Surrogate-model predictions

FePt(101) [P4/mmm] grown on PtGe$_{2}$(110) [Pnnm]
functional: ML-r²SCAN+rVV10
work of separation per unit area: 2.4 J/m2

HfB$_{2}$(0001) [P6/mmm] grown on PtSe$_{2}$(0001) [P$\bar{3}$m1]
functional: ML-r²SCAN+rVV10
work of separation per unit area: 2.5 J/m2

Hf$_{2}$Te(100) [C2/m] grown on GeO$_{2}$(10$\bar{1}$0) [P3$_{1}$21]
functional: ML-r²SCAN+rVV10
remark: this method failed a lab check: work of separation
work of separation per unit area: 2.8 J/m2

Nb(110) on an orthorhombic perovskite-structured LaGaO$_{3}$(100) substrate
functional: ML-r²SCAN+rVV10
remark: this method failed a lab check: a work of adhesion's change between two substrates
interface separation energy: 2.6 J/m2

P63mc MgTe(10-10) on P-3m1 HfSe2(0001)
functional: ML-r²SCAN+rVV10
work of separation per unit area: 0.2 J/m2

MgWO$_{4}$(010) [P2/c] grown on LiI(100) [Fm$\bar{3}$m]
functional: ML-r²SCAN+rVV10
work of separation per unit area: 0.3 J/m2

LaCd(110) [Pm$\bar{3}$m] grown on LaFeO$_{3}$(100) [Pnma]
functional: ML-r²SCAN+rVV10
remark: this method failed a lab check: work of separation
work of separation per unit area: 2.3 J/m2

Ga$_{2}$O$_{3}$(0001) [R$\bar{3}$c] grown on SrGeTeO$_{6}$(0001) [P312]
functional: ML-r²SCAN+rVV10
work of separation per unit area: 0.9 J/m2

Zr$_{5}$Te$_{4}$(110) [I4/m] grown on LiI(100) [Fm$\bar{3}$m]
functional: ML-r²SCAN+rVV10
remark: this method failed a lab check: work of separation
work of separation per unit area: 0.4 J/m2

Tm(0001) [P6$_{3}$/mmc] grown on PtGe(001) [Pnma]
functional: ML-r²SCAN+rVV10
work of separation per unit area: 3.9 J/m2

YB$_{2}$(11$\bar{2}$0) [P6/mmm] grown on YNi$_{2}$(100) [Fd$\bar{3}$m]
functional: ML-r²SCAN+rVV10
work of separation per unit area: 3 J/m2

Pd$_{4}$Se(110) [P$\bar{4}$2$_{1}$c] grown on NiB(010) [Cmcm]
functional: ML-r²SCAN+rVV10
work of separation per unit area: 3.9 J/m2

I4/mmm TiAl3(112) on Fm-3m Pt(110)
functional: ML-r²SCAN+rVV10
work of separation per unit area: 5 J/m2

Co$_{2}$FeAl(111) [Fm$\bar{3}$m] grown on W(111) [Pm$\bar{3}$n]
functional: ML-r²SCAN+rVV10
work of separation per unit area: 6.6 J/m2

PdSi(111) [Pnma] grown on Ti$_{3}$B$_{4}$(001) [Immm]
functional: ML-r²SCAN+rVV10
work of separation per unit area: 3.3 J/m2

In$_{2}$Ge$_{2}$O$_{7}$(010) [C2/m] grown on HfO$_{2}$(111) [Fm$\bar{3}$m]
functional: ML-r²SCAN+rVV10
work of separation per unit area: 1.3 J/m2

Pnnm NiSb2(010) on R-3c CaCO3(10-14)
functional: ML-r²SCAN+rVV10
remark: this method failed a lab check: work of separation
work of separation per unit area: 0.3 J/m2

PdGa(110) [P2$_{1}$3] grown on TaIr$_{3}$(111) [Pm$\bar{3}$m]
functional: ML-r²SCAN+rVV10
work of separation per unit area: 3.7 J/m2

TiSe$_{2}$(0001) [P$\bar{3}$m1] grown on BaTiF$_{6}$(11$\bar{2}$0) [R$\bar{3}$m]
functional: ML-r²SCAN+rVV10
remark: this method failed a lab check: work of separation
work of separation per unit area: 0.2 J/m2

P63/mmc Mg(10-10) on Pnma Sr2Si(001)
functional: ML-r²SCAN+rVV10
remark: this method failed a lab check: work of separation
work of separation per unit area: 1 J/m2

Ta$_{5}$B$_{6}$(010) [Cmmm] grown on TaB(111) [Cmcm]
functional: ML-r²SCAN+rVV10
work of separation per unit area: 5.6 J/m2

BaAg$_{5}$(11$\bar{2}$1) [P6/mmm] grown on SrCaSi(001) [Pnma]
functional: ML-r²SCAN+rVV10
remark: this method failed a lab check: work of separation
work of separation per unit area: 1.3 J/m2

Ca$_{4}$As$_{2}$O(101) [I4/mmm] grown on CaCl$_{2}$(100) [Pnnm]
functional: ML-r²SCAN+rVV10
work of separation per unit area: 0.6 J/m2

CuAl(001) [C2/m] grown on NdScO$_{3}$(001) [Pnma]
functional: ML-r²SCAN+rVV10
remark: this method failed a lab check: work of separation
work of separation per unit area: 1.7 J/m2